According to ML-HSE, the (110) surface of Mg4As6ON12 in I-43m (from the bulk band edges) has an E_vac − E_VBM of 7.3 eV.